Surrogate-model predictions

ordered Hf₀.₅Zr₀.₅O₂ (Pc), Ga–P defect pair (Ga_Zr–P_Zr), an ordered alloy by estimated HSE06 => complex binding energy (> 0 is attractive) for E_F at midgap 0.61 eV
4H-SiC, substitutional Ga on the Si site adjacent to substitutional vanadium on the Si site by ML-predicted HSE06 => complex binding energy (> 0 is attractive) for Ga_Si′ + vanadium_Si′ → (Ga_Si-vanadium_Si)′′ -0.48 eV
cubic Y₂O₃, Al–As defect pair (Al_Y–As_Y) by surrogate HSE06 => complex binding energy (> 0 is attractive) for Al_Y× + As_Y•• → (Al_Y-As_Y)•• 0.77 eV
wurtzite GaN (P6₃mc), Hf–vacancy defect pair (Hf_Ga–V_N) by ML-estimated HSE06 => complex binding energy (> 0 is attractive) for Hf_Ga• + V_N• → (Hf_Ga-V_N)•• -0.57 eV
diamond cubic Si (Fd-3m), In on Si's site next to Zn on Si's site by ML-predicted HSE06 => complex binding energy (> 0 is attractive) for In_Si× + Zn_Si• → (In_Si-Zn_Si)• 1.47 eV
monoclinic ZrO2 (P21/c), Ga on O's site next to interstitial vanadium (V, which isn't a vacancy) by estimated HSE06 => complex binding energy (> 0 is attractive) for Ga_O′ + vanadiumᵢ•• → (Ga_O-vanadiumᵢ)• 1.47 eV
HfO₂ (Pca2₁), Ca–Mg defect pair (Ca_Hf–Mg_Hf) by ML-HSE06 => complex binding energy (> 0 is attractive) for Ca_Hf′′ + Mg_Hf′′ → (Ca_Hf-Mg_Hf)′′′′ -0.57 eV
2H-MoS₂, Re–K defect pair (Re_Mo–Kᵢ) by ML-estimated HSE06 => complex binding energy (> 0 is attractive) for neutral pair from neutral constituents -0.04 eV
c-BN, F–Re defect pair (F_N–Re_B) by ML-estimated HSE06 => complex binding energy (> 0 is attractive) for F_N• + Re_B× → (F_N-Re_B)• 2.48 eV
alpha-Al₂O₃ (R-3c), N–Sn defect pair (N_O–Sn_Al) by ML-predicted HSE06 => complex binding energy (> 0 is attractive) for N_O• + Sn_Al• → (N_O-Sn_Al)•• -0.09 eV
zinc blende InP, Se–Li defect pair (Se_P–Liᵢ) by ML-HSE06 => complex binding energy (> 0 is attractive) for neutral pair from neutral constituents -0.4 eV
alpha-quartz SiO₂, As–Te defect pair (As_Si–Te_O) by ML-HSE06 => complex binding energy (> 0 is attractive) for As_Si′ + Te_O× → (As_Si-Te_O)′ 1.43 eV
monoclinic Ga₂O₃, N–Sb defect pair (N_O–Sb_Ga) by surrogate HSE06 => complex binding energy (> 0 is attractive) for neutral pair from neutral constituents 1.76 eV
InGaZnO₄ (P2/m), P–P defect pair (P_O–P_Zn), an ordered alloy by surrogate HSE06 => complex binding energy (> 0 is attractive) for E_F at the CBM 1.27 eV
HfSiO4 (I41/amd), vacancy of Hf next to a vacancy of Hf by ML-estimated HSE06 => complex binding energy (> 0 is attractive) for V_Hf′′ + V_Hf′′ → (V_Hf-V_Hf)′′′′ 0.5 eV
bixbyite In₂O₃, Ca–F defect pair (Ca_In–Fᵢ) by surrogate HSE06 => complex binding energy (> 0 is attractive) for E_F at the CBM -0.02 eV